Properties predicted by machine learning for real and hypothetical materials (not first-principles results):

| compound | space group | theory | SOC-induced conduction-band spin splitting [meV] |
|---|---|---|---|
| K$_{2}$NO$_{2}$(AsO$_{4}$) | P2$_{1}$/c, monoclinic | ML-r²SCAN+SOC | 0 |